# Surrogate-model predictions for real and hypothetical materials

CuFeSe2 in I-42d, neutral Se vacancy, Se-rich by ML-DFT-r2SCAN -> formation energy E_f 2.88 eV
KNi4As2 in R-3m, neutral Ni vacancy, Ni-rich by ML-DFT-r2SCAN -> formation energy E_f 0.32 eV
MoNbSbO6 in P-1, neutral oxygen vacancy (V_{O}), at the O-rich extreme by ML-r²SCAN+U -> formation energy E_f 4.34 eV
germanium(II) sulfide in Pnma, neutral sulfur vacancy (V_{S}), at the S-rich extreme by ML-r²SCAN+D4 -> formation energy E_f 2.48 eV